Estimates, from a fitted model

Columns: ML-estimated thermal conductivity [W/m·K]; ML-estimated formation enthalpy [eV/atom]; ML-estimated Debye temperature θ_D [K]; ML-estimated Youngs modulus [GPa]
AlSb₀.₇As₀.₃ 20.2, -0.35, 319, 84
LiY0.95Er0.05F4 5.1, -4.06, 424, 92
Ba6.3Si0.7Al13 8.2, -0.32, 285, 66
Cu₁₂Sc₀.₀₄Sb₃.₉₆S₁₃ 0.65, -0.33, 200, 35.3
AsGeInSb₂Se₇ 0.54, -0.33, 195, 45.8
NbVSe5 1.43, -0.71, 218, 58
Sn₀.₄₅Ge₀.₅₅Se₂ 1.50, -0.37, 176, 31.3
Zn₀.₀₆Sr₀.₉₄F₂ 4.03, -4.14, 374, 87
Ni₀.₁Mg₀.₉SiN₂Yb₀.₀₂O₀.₀₃ 13.0, -1.37, 797, 257
Bi₂SrZn 14.6, -0.54, 168, 56
tetrachlorostannane (SnCl₄) 1.25, -1.07, 135, 11.8
LuGG (Lu₃Ga₅O₁₂) 7.4, -2.91, 505, 234
Mn₀.₄Zn₀.₆F₂ 3.27, -2.77, 394, 86
S₂SiTb 4.37, -1.56, 306, 86
Ag₃BiSe₃ 0.241, -0.20, 127, 25.5
Nd3B5O12 4.41, -3.27, 550, 175
CdSb₂Si 4.68, -0.03, 223, 64
SrTe3Ge 0.63, -0.80, 161, 30.7
Al₂Ga₂Ti 30.6, -0.35, 432, 156
RbSn2Cl5 0.57, -1.41, 165, 22.3
HoPdSb 2.68, -1.21, 269, 119
Cu₂Ge₀.₉₂Si₀.₀₈Se₃ 1.46, -0.29, 254, 66
AgLaS₈W₂ 1.33, -0.88, 215, 48.4
As₂Cr₄Y 3.55, -0.49, 376, 145
SbZn₂ 19.8, -0.04, 201, 45.9
Ni0.5Fe0.5CoO2 7.3, -1.35, 456, 158
Eu5Al2Sb6 1.25, -0.99, 196, 58
Au₄FeSi₄ 9.6, -0.07, 247, 119
HgTe₀.₉₇S₀.₀₃ 1.20, -0.16, 137, 36.7
I₉LiTe₂ 0.431, -0.32, 113, 15.8
P6/mmm Ge₀.₂FeSi₀.₈ 5.5, -0.32, 570, 266
Co₀.₄Pd₀.₆P₃ 9.2, -0.38, 494, 196